Approximate values from a learned model for real and hypothetical materials (not calculations):

Compound & Space group & System & Method & Result \\
\hline
cubic CaYNi$_2$ & Fm-3m, cubic & (1 1 1) slab & ML-DFT (r2SCAN) & specific surface energy 1.01 J m-2 \\
hexagonal Be$_2$MnB$_2$ & P-6m2, hexagonal & - & ML-r2SCAN, quasi-harmonic to first order & mean linear thermal expansion coefficient at 300 K from r2SCAN 9.3 ppm/K \\